Approximate values from a learned model (not simulated directly).

[ML-r2SCAN with HSE06 band edges] CsYMnSe3 in Cmcm, #63, yttrium self-interstitial (Y_i) (remark: further charges may be stable): transition level above valence band (0/-1) = 2.8 eV
[ML-r2SCAN+rVV10 with HSE06 band edges] Sr2GaSiP in P21/m, Cr on Ga's site (remark: further charges may be stable): transition level above valence band (0/-1) = 0.3 eV
[ML-HSE06] FrI2F in P4/mmm, F vacancy (remark: further charges may be stable): transition level above valence band (0/-1) = 1.7 eV
[ML-r2SCAN with HSE06 band edges] silica (SiO2) in Pbca, #61, gallium substituting for silicon (Ga_Si) (remark: further charges may be stable): transition level above valence band (0/-1) = 1.7 eV